Machine-learning estimates, not calculations

cubic ZrIr₃(111) deposited on rhombohedral Cs₂O(0001) | estimated r2SCAN+rVV10 (remark: this method failed a lab check: work of separation) | work of separation 0.7 J/m²
hexagonal Al₅C₃N(0001) deposited on ilmenite-type CaSnO₃(0001) | estimated r2SCAN+rVV10 | work of separation 1.1 J/m²